* CuHgPCl (P-1), (110) surface: ML-r2SCAN+rVV10 ionization energy 5.64 eV
* AgGeAsSe<sub>3</sub>(010) surface (Cc): ML-r²SCAN ionization energy 5.36 eV
* hafnium oxide HfO<sub>2</sub> (Pnma), (001) facet: ML-r2SCAN+rVV10 ionization energy 7.59 eV
* calcium vanadium oxide Ca<sub>2</sub>V<sub>2</sub>O<sub>7</sub> (Ima2), (100) facet: ML-r²SCAN ionization energy 6.60 eV
* B<sub>2</sub>O<sub>3</sub>(111) surface (Ia-3): ML-r2SCAN+rVV10 ionization energy 8.51 eV
* Ra2Tm2Te2S9 (P-3c1), (0001) surface: ML-r²SCAN (remark: 4f levels left out) ionization energy 4.68 eV
* Na2Ta3Se4 (P-1), (-211) surface: ML-r²SCAN ionization energy 3.70 eV
* TlCa<sub>2</sub>AlRe<sub>2</sub>S<sub>12</sub>(010) surface (C2/c): ML-r²SCAN ionization energy 5.96 eV
* calcium gallium fluoride CaGaF<sub>5</sub> (C2/c), (11-2) facet: ML-r²SCAN ionization energy 8.89 eV
* Ca<sub>7</sub>Sc<sub>3</sub>H<sub>12</sub>S<sub>3</sub>I<sub>5</sub>(001) surface (Pmmn): ML-r2SCAN+D4 ionization energy 5.83 eV
* rubidium chromium selenide Rb<sub>2</sub>CrSe<sub>3</sub> (C2/m), (131) facet: ML-r2SCAN+rVV10 ionization energy 4.14 eV
* copper indium zirconium sulfide CuInZrS<sub>3</sub> (Cmcm), (010) facet: ML-r2SCAN+rVV10 ionization energy 4.67 eV
* C<sub>11</sub>H<sub>22</sub>INO<sub>2</sub>(001) surface (P2<sub>1</sub>): ML-r2SCAN+rVV10 ionization energy 5.22 eV
* Mg<sub>8</sub>Zn<sub>2</sub>Se<sub>5</sub>S<sub>5</sub>(100) surface (Aem2): ML-r2SCAN+rVV10 ionization energy 6.35 eV
* Rb<sub>3</sub>SbSe<sub>4</sub>(010) surface (Pnma): ML-r2SCAN+rVV10 ionization energy 4.23 eV
* sodium zinc gallium sulfide NaZn<sub>2</sub>GaS<sub>4</sub> (Pmn2<sub>1</sub>), (110) facet: ML-r2SCAN+rVV10 ionization energy 5.88 eV
* Zn<sub>2</sub>(CN<sub>2</sub>)F<sub>2</sub>(20-21) surface (P-3m1): ML-r2SCAN+rVV10 ionization energy 6.19 eV
* NaIn<sub>2</sub>AsTe<sub>2</sub>(118) surface (I-4m2): ML-r²SCAN ionization energy 5.13 eV
* strontium indium fluoride Sr<sub>2</sub>InF<sub>7</sub> (Pnma), (102) facet: ML-r²SCAN ionization energy 8.09 eV
* actinium tantalum nitride AcTa<sub>3</sub>N<sub>6</sub> (P2<sub>1</sub>/m), (10-3) facet: ML-r²SCAN ionization energy 4.72 eV
* ZnGaGeAs<sub>3</sub>(110) surface (Pna2<sub>1</sub>): ML-r²SCAN ionization energy 5.06 eV
* Y4N3H3 (P-3m1), (0001) surface: ML-r²SCAN ionization energy 4.54 eV
* cadmium zinc selenide CdZn<sub>4</sub>Se<sub>5</sub> (P3m1), (11-20) facet: ML-r2SCAN+rVV10 ionization energy 5.93 eV
* Ba<sub>3</sub>YCu<sub>12</sub>HS<sub>10</sub>(131) surface (Cmc2<sub>1</sub>): ML-r²SCAN ionization energy 4.19 eV
* ZnPo (P63mc), (10-10) surface: ML-r2SCAN+rVV10 ionization energy 4.88 eV
* CdIn<sub>4</sub>As<sub>4</sub>Se(11-20) surface (R3m): ML-r2SCAN+rVV10 ionization energy 5.23 eV
* K7Er6IrS14 (R-3), (3-1-24) surface: ML-r²SCAN (remark: 4f levels left out) ionization energy 3.97 eV
* K-Na-Sr-Bi compound K<sub>2</sub>Na<sub>2</sub>SrBi<sub>2</sub> (R-3m), (0001) facet: ML-r2SCAN+rVV10 ionization energy 2.25 eV
* MgSbS<sub>3</sub>(001) surface (C2/m): ML-r2SCAN+rVV10 ionization energy 5.85 eV
* Cu<sub>8</sub>P<sub>4</sub>PbO<sub>18</sub>(001) surface (I4<sub>1</sub>/amd): ML-r2SCAN+rVV10 ionization energy 5.73 eV
* MgHfSb<sub>2</sub>O<sub>8</sub>(100) surface (Immm): ML-r²SCAN ionization energy 7.77 eV
* Cd2GeCl6 (P-31m), (10-11) surface: ML-r2SCAN+rVV10 ionization energy 7.06 eV